Surrogate-model predictions

cubic TbHg (111)/hexagonal Mo2GaC (0001) was studied in ML-estimated r2SCAN+rVV10, where its work of separation W_sep equals 3.72 J/m^2.

Within ML-estimated r2SCAN+rVV10, trigonal SiO2 (01-11)/monoclinic MgV2O6 (001) is found to have a work of separation W_sep of 1.61 J/m^2.

Within ML-estimated r2SCAN+rVV10, cubic LaZn (110)/orthorhombic YAlO3 (100) (remark: this method failed a lab check: work of separation) is found to have a work of separation W_sep of 1.89 J/m^2.

Within ML-estimated r2SCAN+rVV10, orthorhombic NiGe (011)/face-centered cubic Al (111) is found to have a work of separation W_sep of 1.91 J/m^2.

tetragonal MoSi2 (110)/TiO2 (112) (I41/amd) was studied in ML-estimated r2SCAN+rVV10 (remark: this method failed a lab check: work of separation), where its work of separation W_sep equals 1.01 J/m^2.

Within ML-estimated r2SCAN+rVV10, tetragonal Nb5Te4 (100)/zinc-blende BN (110) (remark: this method failed a lab check: work of separation) is found to have a work of separation W_sep of 0.32 J/m^2.

rhombohedral MoS2 (0001)/hexagonal GaS (0001) was studied in ML-estimated r2SCAN+rVV10, where its work of separation W_sep equals 0.28 J/m^2.

P213 PtAl(111) on R-3 CrGeTe3(0001) was studied in ML-estimated r2SCAN+rVV10 (remark: this method failed a lab check: work of separation), where its work of separation W_sep equals 1.39 J/m^2.

Within ML-estimated r2SCAN+rVV10, P6/mmm VB2(10-11) on P63/mmc Ru2B3(10-12) is found to have a work of separation W_sep of 3.6 J/m^2.

orthorhombic Fe3C (110)/hexagonal TaB2 (10-11) was studied in ML-estimated r2SCAN+rVV10, where its work of separation W_sep equals 3.6 J/m^2.

Si2N2O (110) with an Al (111) overlayer was studied in ML-estimated r2SCAN+rVV10 (remark: this method failed its lab check), where its work of separation W_sep equals 1.68 J/m^2.

Within ML-estimated r2SCAN+rVV10, cubic Nb3Sn (100)/cubic Si (110) (remark: this method failed a lab check: work of separation) is found to have a work of separation W_sep of 3.26 J/m^2.

cubic Ca (111)/orthorhombic Ba2ZnAs2 (110) was studied in ML-estimated r2SCAN+rVV10 (remark: this method failed a lab check: work of separation), where its work of separation W_sep equals 0.69 J/m^2.

Within ML-estimated r2SCAN+rVV10, tetragonal Ca3BN3 (110)/rhombohedral AlF3 (0001) is found to have a work of separation W_sep of 1.29 J/m^2.

Within ML-estimated r2SCAN+rVV10, Fm-3m VN(100) on Pmmn RuB2(110) is found to have a work of separation W_sep of 1.98 J/m^2.

Imm2 Cu2SnTe3(121) on Pm-3m TbMg(110) was studied in ML-estimated r2SCAN+rVV10, where its work of separation W_sep equals 1.84 J/m^2.

Im-3m V(100) on P4/mcc NbTe4(100) was studied in ML-estimated r2SCAN+rVV10, where its work of separation W_sep equals 2.58 J/m^2.

Within ML-estimated r2SCAN+rVV10, cubic Fe (110)/P-Ti3AlC (100) is found to have a work of separation W_sep of 4.37 J/m^2.

Within ML-estimated r2SCAN+rVV10, P4/mmm CoPt(001) on I-42d MgSiAs2(101) (remark: this method failed a lab check: work of separation) is found to have a work of separation W_sep of 3.13 J/m^2.

Within ML-estimated r2SCAN+rVV10, R-3 ZnSnF6(01-12) on P63/mmc MoSe2(0001) is found to have a work of separation W_sep of 0.22 J/m^2.

I4/mcm Ta2Ni(110) on Pnma MoGe2(001) was studied in ML-estimated r2SCAN+rVV10, where its work of separation W_sep equals 4.27 J/m^2.

CsCl-type PrMg (100)/tetragonal CuMnAs (001) was studied in ML-estimated r2SCAN+rVV10, where its work of separation W_sep equals 2.74 J/m^2.

cubic Cu3Au (110)/ferroelectric orthorhombic HfO2 (110) was studied in ML-estimated r2SCAN+rVV10 (remark: this method failed a lab check: work of separation), where its work of separation W_sep equals 1.85 J/m^2.

Within ML-estimated r2SCAN+rVV10, P6/mmm YbSi2(11-20) on P-62m CaAgAs(0001) (remark: this method failed a lab check: work of separation) is found to have a work of separation W_sep of 1 J/m^2.